# Predictions of a model fitted to DFT

Compound	Space group	Functional	Transverse sound speed [km/s]
AgCa<sub>6</sub>Si<sub>4</sub>	P-6m2, hexagonal	ML-r²SCAN	3.18
NiW<sub>2</sub>F<sub>12</sub>	P-1, triclinic	ML-r2SCAN+rVV10	1.74
GaTi4VO12	Pmma	ML-r²SCAN	4.60
CsPt<sub>2</sub>Ge<sub>2</sub>	Fmmm, orthorhombic	ML-r²SCAN	1.45